formula & symmetry & case & method & remark & E(0/-1) - E_VBM [eV] \\
\hline
Ag2Al2TeO3 & C2 & O_Al & ML-r²SCAN with HSE06 band edges & further charges may be stable & 1.06 \\